crystal & space group & theory & highest longitudinal-optic mode frequency at the Brillouin zone centre [cm⁻¹] \\
\hline
Cu$_{16}$Mo$_{8}$O$_{31}$S & P1, No. 1 & ML-DFT (r2SCAN) & 923 \\